A fitted model's guesses

Task: estimate the ML-r²SCAN+rVV10 result for monoclinic Pb₂TmSbO₆ (C2/m, No. 12).
Answer: heat of formation -2.15 eV/atom

Q: What does ML-r²SCAN+rVV10 give for the TaN-terminated ε-Fe2N-type Ta₂N (112̄1)/Al (001) interface (remark: this method failed a lab check)?
A: The separation work is 3.13 J m⁻².